Approximate values from a learned model for possibly hypothetical materials (not calculations):

[ML-HSE06] HTaW3O12 [P-1]: predicted energy band gap = 3.51 eV
[ML-r2SCAN] LiCa4YMg2S8 [C2/m]: mh* = 1.18 m0
[ML-r2SCAN] ScAu2 [I4/mmm], Au and Sc on each other's sites, charge: 0: close anti-site pair energy = 3.01 eV
[ML-HSE06] La4Cu3Si3I [P-6m2]: predicted energy band gap = 0.00 eV
[ML-r²SCAN+rVV10] C12H16N2O2Zn [P-1]: mh* = 7.9 m0
[ML-r²SCAN+rVV10 with HSE06 band edges] Pt (111) bonded to K-terminated KMgF3 (001): n-SBH = 6.27 eV
[ML-r²SCAN+rVV10 with HSE06 band edges] Sr4NiO5 [C2/m], O monovacancy (V_O), growth conditions giving the lowest defect formation energy (remark: further charges may be stable): formation energy for EF in the middle of the band gap = 1.44 eV
[ML-r2SCAN] amorphous Zr95Ba5 oxynitride with 9% N (remark: a learned potential made the glass): static k value = 24.2
[ML-HSE06] RbMgPuCl6(10-12) [P-31c], from the bulk band edges: E_vac − E_VBM = 6.92 eV
[ML-r²SCAN+rVV10] amorphous ZnO–GeO2–In2O3 (57.1 mol% ZnO, 37 mol% GeO2, 5.8 mol% In2O3) (remark: a learned potential made the glass): modulus of elasticity = 85 GPa
[ML-r2SCAN] Ba3GaN3H2 [P21]: predicted energy band gap = 1.67 eV
[ML-r2SCAN] AgMo on amorphous HfO2 with 7 O/nm² between them (remark: a learned potential made the glass; this method failed a lab check): gate electrode EWF = 4.91 eV
[ML-r2SCAN] a-SiO2/(Ac,Pr)Ox/a-HfO2 (Ac:Pr = 50:50 in the interlayer) (remark: a learned potential made the glass; this method failed a lab check; the HfO2 is largely crystalline): threshold-voltage change (ΔVTH) = -0.619 V
[ML-r2SCAN] SrZn7O8 [P3m1]: εs = 10.0
[ML-HSE06] Np2O2Se [P-3m1]: clamped-ion dielectric permittivity ε(∞) = 6.51
[ML-r²SCAN+rVV10 with HSE06 band edges] I-4 ZnAl2Se4(100) on P63/mmc WSe2(0001), fit 2: valence-band offset (ZnAl2Se4 minus WSe2) = -2.38 eV
[ML-r2SCAN] amorphous La40Zr28Mg22As10 oxide (remark: a learned potential made the glass): static k value = 20.8
[ML-r2SCAN] In3Zr on a-ZrO2 (remark: a learned potential made the glass): work of separation W_sep without relaxation = 1.03 J/m2
[ML-r²SCAN+rVV10] Rb2AgNbTe4 [Fddd], (001) surface: E_vac − E_VBM = 4.54 eV
[ML-r2SCAN] In2AsP (110) contacted by IrTe2: interfacial energy γ = 0.53 J/m2
[ML-r2SCAN] HfSc7GaCo8Sn7 [Pmn21]: predicted energy band gap = 0.00 eV
[ML-r²SCAN+rVV10] Y6Si2NSe3 [C2/m]: free-carrier plasma frequency = 2.97 eV
[ML-r²SCAN with hybrid band edges] a-Si0.6Ge0.4O2/Ge7Sn stack (remark: a learned potential made the glass; this method failed a lab check): conduction-band offset (Si0.6Ge0.4O2 minus Ge7Sn) = 3.33 eV
[ML-r²SCAN+rVV10 with HSE06 band edges] Cu (111) bonded to BaWO4 (001): n-SBH = 2.13 eV